According to ML-r²SCAN+rVV10, Sc4KO2N3 [R-3m, #166] has an effective mass of electrons of 0.65 m₀. According to ML-r²SCAN+rVV10 with HSE06 band edges, the monolayer BiOI/Ti3C2Cl2 interface (remark: this method failed a lab check) has a ΦBn of -0.11 eV. At the ML model of a learned potential level, amorphous Al43Si24La21Y12 oxide shows a dens. of 3.91 g/cm^3. According to ML-r2SCAN, CuSiGeO5 [Cc, #9] has an average lattice thermal conductivity κL at 300 K without isotope scattering (Boltzmann transport equation, r2SCAN) of 4.9 W/(m K). According to ML-HSE06, a neutral O vacancy in Ag4Be8Si3O16 [P-3m1] (O-rich) has a defect formation enthalpy ΔHf of 4.70 eV. According to ML-r2SCAN, Si as a dilute alloying solute in lanthanum metal (La) [P63/mmc, #194] has a solution energy E_sol (elemental solute reference) of -1.04 eV. According to ML-DD-RSH-CAM, the V_O defect in Sm7LaO12 [C2/c, #15] (remark: further charges may be stable; 4f levels left out) has a trap level Et − Ev (+/0) of 5.01 eV. At the ML-r²SCAN+rVV10 level, TaMnTe2 [Cmce, #64] shows a plasma energy of 1.69 eV. According to ML-r²SCAN with HSE06 band edges, the V_Se defect in Hg2CdO6Se [P-1, #2] (remark: further charges may be stable) has a trap level Et − Ev (0/−) of 1.97 eV. According to ML-r2SCAN, the (011) surface of Ti3Ag3Pt4Rh6 [Immm] has an E_vac − EF of 4.58 eV. According to ML-r²SCAN+rVV10, Ga2GeSe6 [C2/c, #15] has an effective mass of electrons of 0.83 m₀. According to ML-HSE06, Cs4K5Rb6In5Cl20 [P21] has a predicted VBM–CBM gap of 3.67 eV. According to ML-r²SCAN+rVV10, CuPd(110) bonded to BaO(110) (rock salt structure) (remark: this method failed a lab check) has an interfacial cleavage energy of 1.30 J m⁻². At the ML-r2SCAN level, C7H5ClN2O(010) surface [P21/c, #14] shows a valence band maximum below the vacuum level of 5.65 eV. At the ML-RPBE level, SnZrZn2(110) surface [Fm-3m, #225] shows a ΔE_CO* (RPBE) of -1.28 eV. At the ML-r²SCAN+rVV10 level, non-crystalline hafnium strontium oxynitride (Hf0.95Sr0.05O1.037N0.609) (remark: a learned potential made the glass) shows an elastic modulus (E) of 155 GPa.